Surrogate-model predictions

When the Sr2Ru3O10(100)/ZnSnF6(01-12) interface is calculated with ML-r2SCAN+rVV10 (remark: this method failed a lab check: work of separation), the work of separation is 0.5 J/m².

We ran ML-r2SCAN+rVV10 on the Ti3AlC(100)/NbP(101) interface and found that its work of separation is 3.43 J/m².

When the SrNbO3(101)/SrTiO3(100) interface is calculated with ML-r2SCAN+rVV10 (remark: this method failed a lab check: work of separation), the work of separation is 3.28 J/m².

We ran ML-r2SCAN+rVV10 on the TaAs(001)/CaIn2P2(0001) interface (remark: this method failed a lab check: work of separation) and found that its work of separation is 2.68 J/m².

When the PtCoO2(0001)/CdCl2(0001) interface is calculated with ML-r2SCAN+rVV10 (remark: this method failed a lab check: work of separation), the work of separation is 1.38 J/m².

When the ThRh3(110)/GaAs(100) interface is calculated with ML-r2SCAN+rVV10 (remark: this method failed a lab check: work of separation), the work of separation is 3.33 J/m².

We ran ML-r2SCAN+rVV10 on the MnO2(100)/GeSe(100) interface and found that its work of separation is 0.65 J/m².

We ran ML-r2SCAN+rVV10 on Fm-3m InTe(100) on P-4m2 CdZnTe2(001) [zincblende (100)] (remark: this method failed a lab check: work of separation) and found that its work of separation is 0.5 J/m².

We ran ML-r2SCAN+rVV10 on the PdHg(110)/LiI(110) interface (remark: this method failed a lab check: work of separation) and found that its work of separation is 0.55 J/m².

We ran ML-r2SCAN+rVV10 on P63/mmc Zn(0001) on I4/mmm Gd2BiO2(101) and found that its work of separation is 0.82 J/m².

When R-3c AlF3(0001) on R-3m KPrTe2(0001) is calculated with ML-r2SCAN+rVV10, the work of separation is 0.55 J/m².

When the TbZn(111)/Bi2Te3(0001) interface is calculated with ML-r2SCAN+rVV10 (remark: this method failed a lab check: work of separation), the work of separation is 2.26 J/m².

We ran ML-r2SCAN+rVV10 on the Sr3SnO(110)/TiRu(100) interface and found that its work of separation is 1.74 J/m².

We ran ML-r2SCAN+rVV10 on the AlB2(10-11)/KBr(110) interface (remark: this method failed a lab check: work of separation) and found that its work of separation is 0.31 J/m².

When Re(0001) on top of Ca-terminated CaZrO3(010) is calculated with ML-r2SCAN+rVV10 (remark: this method failed a lab check: a work of adhesion's change between two substrates), the work of separation is 1.13 J/m².

When I-42d CdSnP2(110) on P21/c As2Se3(010) is calculated with ML-r2SCAN+rVV10, the work of separation is 0.38 J/m².

We ran ML-r2SCAN+rVV10 on the AuZn(110)/Cu(100) interface and found that its work of separation is 3.04 J/m².

We ran ML-r2SCAN+rVV10 on the Ba5Nb4O15(0001)/InGaO3(0001) interface and found that its work of separation is 0.63 J/m².

When Zn(0001) on top of MoO2(010) is calculated with ML-r2SCAN+rVV10 (remark: this method has passed no lab check, and failed one on pairs that react), the work of separation is 0.67 J/m².

We ran ML-r2SCAN+rVV10 on the Ba2Nb5O9(001)/Pt3Te4(0001) interface and found that its work of separation is 1.09 J/m².

We ran ML-r2SCAN+rVV10 on the SmSI(0001)/Th2N2Te(101) interface and found that its work of separation is 0.48 J/m².

We ran ML-r2SCAN+rVV10 on Fm-3m HoN(100) on I-42d SiO2(001) and found that its work of separation is 2.88 J/m².

We ran ML-r2SCAN+rVV10 on Ir(111) on top of NaCl(001) (remark: this method failed a lab check: a work of adhesion's change between two substrates) and found that its work of separation is 0.49 J/m².

We ran ML-r2SCAN+rVV10 on the monoclinic MoTe2(001)/TbPO4(100) interface (remark: this method failed a lab check: work of separation) and found that its work of separation is 0.32 J/m².